Surrogate-model predictions

crystal, space group, system, functional, remark, result
low quartz (SiO2), -, pair made of interstitial fluorine and an oxygen self-interstitial (F_i–O_i), ML-hybrid DFT (HSE06), shallow levels aren't counted, acceptor level (0/1−) above Ev 3.04 eV
InP, -, pair made of interstitial vanadium and interstitial vanadium, ML-predicted hybrid DFT (HSE06), shallow levels aren't counted, double donor level (2+/1+) above Ev 0.85 eV
zinc-blende Si0.5Ge0.5, -, "pair made of interstitial fluorine and interstitial potassium (F_i–K_i), modeled as an ordered alloy", estimated hybrid DFT (HSE06), shallow levels aren't counted, transition level (2+/0) above Ev 0.07 eV
h-BN, P63/mmc, Ga on B's site next to N on B's site, estimated hybrid DFT (HSE06), -, complex binding energy for neutral pair from neutral constituents (energy cost of separating the pair) 0.55 eV
wurtzite GaN, P63mc, As on N's site next to Si on N's site, estimated hybrid DFT (HSE06), shallow levels aren't counted, triple donor level (3+/2+) above Ev 0.19 eV
monoclinic HfO2, P21/c, Se on O's site next to Sr on Hf's site, ML-estimated hybrid DFT (HSE06), -, complex binding energy for (Se_O–Sr_Hf)^2+ formed from Se_O^2+ + Sr_Hf^0 (energy cost of separating the pair) 3.04 eV
GaAs, -, pair made of a carbon-for-arsenic substitution and a hafnium-for-gallium substitution (C_As–Hf_Ga), ML-estimated hybrid DFT (HSE06), -, complex binding energy for neutral pair from neutral constituents (energy cost of separating the pair) 1.85 eV
4H-SiC, -, pair made of a bismuth-for-carbon substitution and a vanadium-for-silicon substitution, surrogate hybrid DFT (HSE06), -, complex binding energy for (Bi_C–vanadium_Si)^1+ formed from Bi_C^1+ + vanadium_Si^0 (energy cost of separating the pair) 1.05 eV
Si, -, pair made of a vacancy and interstitial sodium (V_Si–Na_i), estimated hybrid DFT (HSE06), -, complex binding energy for neutral pair from neutral constituents (energy cost of separating the pair) 1.45 eV
anatase TiO2, I41/amd, Hf on Ti's site next to interstitial Mn, ML-estimated hybrid DFT (HSE06), -, complex binding energy for (Hf_Ti–Mn_i)^0 formed from Hf_Ti^0 + Mn_i^0 (energy cost of separating the pair) -0.01 eV
bixbyite In2O3, -, pair made of a beryllium-for-indium substitution and an yttrium-for-indium substitution (Be_In–Y_In), surrogate hybrid DFT (HSE06), -, complex binding energy for (Be_In–Y_In)^1- formed from Be_In^1- + Y_In^0 (energy cost of separating the pair) 0.19 eV
wurtzite BeO, P63mc, C on O's site next to Cl on O's site, ML-estimated hybrid DFT (HSE06), -, complex binding energy for (C_O–Cl_O)^3+ formed from C_O^2+ + Cl_O^1+ (energy cost of separating the pair) -0.51 eV
InGaZnO4, No. 10, "pair made of a manganese-for-zinc substitution and a silicon-for-gallium substitution (Mn_Zn–Si_Ga), modeled as an ordered alloy", ML-predicted hybrid DFT (HSE06), -, complex binding energy for Fermi energy at the conduction band edge (energy cost of separating the pair) 0.05 eV
MgO, -, pair made of a silver-for-magnesium substitution and a carbon-for-oxygen substitution (Ag_Mg–C_O), estimated hybrid DFT (HSE06), shallow levels aren't counted, acceptor level (0/1−) below Ec 3.39 eV
AlN, -, pair made of a nitrogen self-interstitial and interstitial vanadium, ML-estimated hybrid DFT (HSE06), -, complex binding energy for neutral pair from neutral constituents (energy cost of separating the pair) 4.07 eV
cubic diamond (C), -, pair made of a substitutional bismuth impurity and a substitutional tin impurity (Bi_C–Sn_C), ML-estimated hybrid DFT (HSE06), shallow levels aren't counted, donor level (1+/0) below Ec 2.29 eV
rutile SnO2, P42/mnm, "Al on Sn's site next to interstitial vanadium (V, which isn't a vacancy)", ML-hybrid DFT (HSE06), -, complex binding energy for (Al_Sn–vanadium_i)^2+ formed from Al_Sn^1- + vanadium_i^3+ (energy cost of separating the pair) 2.08 eV
GaP, -, pair made of a selenium-for-phosphorus substitution and a selenium-for-phosphorus substitution (Se_P–Se_P), ML-predicted hybrid DFT (HSE06), -, complex binding energy for neutral pair from neutral constituents (energy cost of separating the pair) -0.36 eV
ordered Hf0.5Zr0.5O2, No. 7, "pair made of a calcium-for-zirconium substitution and interstitial manganese (Ca_Zr–Mn_i), modeled as an ordered alloy", surrogate hybrid DFT (HSE06), -, complex binding energy for neutral pair from neutral constituents (energy cost of separating the pair) 5.21 eV
β-Si3N4, -, "Ga_i migration, triply positive", estimated DFT (r2SCAN), -, migration barrier 0.13 eV
baddeleyite (ZrO2), -, pair made of a molybdenum-for-zirconium substitution and interstitial lithium (Mo_Zr–Li_i), estimated hybrid DFT (HSE06), shallow levels aren't counted, double donor level (2+/1+) below Ec 2.16 eV
sapphire (Al2O3), -, pair made of a carbon-for-aluminum substitution and a lithium-for-aluminum substitution (C_Al–Li_Al), ML-hybrid DFT (HSE06), -, complex binding energy for (C_Al–Li_Al)^2- formed from C_Al^0 + Li_Al^2- (energy cost of separating the pair) 0.59 eV
ZnO, -, pair made of a lithium-for-zinc substitution and a nickel-for-zinc substitution (Li_Zn–Ni_Zn), estimated hybrid DFT (HSE06), -, complex binding energy for (Li_Zn–Ni_Zn)^0 formed from Li_Zn^1- + Ni_Zn^1+ (energy cost of separating the pair) 0.6 eV
bixbyite Y2O3, -, pair made of interstitial cobalt and interstitial nickel (Co_i–Ni_i), ML-estimated hybrid DFT (HSE06), -, complex binding energy for Fermi energy at the conduction band edge (energy cost of separating the pair) 0.2 eV
sphalerite (ZnS), -, pair made of a tin-for-zinc substitution and interstitial potassium (Sn_Zn–K_i), ML-hybrid DFT (HSE06), -, complex binding energy for (Sn_Zn–K_i)^3+ formed from Sn_Zn^2+ + K_i^1+ (energy cost of separating the pair) -0.72 eV
CaF2, Fm-3m, "Pt migration by the interstitial mechanism, fluorite-type, charge 0", ML-hybrid DFT (HSE06), -, migration barrier 1.19 eV
romarchite (SnO), -, pair made of a boron-for-tin substitution and a magnesium-for-tin substitution (B_Sn–Mg_Sn), ML-predicted hybrid DFT (HSE06), -, complex binding energy for (B_Sn–Mg_Sn)^1+ formed from B_Sn^1+ + Mg_Sn^0 (energy cost of separating the pair) 0.34 eV
garnet Y3Al5O12, -, "Pd_i migration, net charge 0", ML-DFT (r2SCAN), -, migration barrier 0.56 eV
tungstenite (WS2), No. 194, pair made of a sodium-for-tungsten substitution and a niobium-for-tungsten substitution (Na_W–Nb_W), estimated hybrid DFT (HSE06), shallow levels aren't counted, acceptor level (0/1−) above Ev 0.06 eV